Properties predicted by machine learning (not first-principles results).

Calculations on the interface between Cu$_3$Au(111) and orthorhombic perovskite-type LaScO$_3$(001) with ML-r2SCAN+rVV10 with HSE06 band edges yield a Schottky barrier height for electrons of 2.68 eV.
With ML-r2SCAN meta-GGA, we obtain for Ba2YInTe5 (Cmc21) a high-frequency dielectric constant ε$_∞$ (r2SCAN) of 7.51.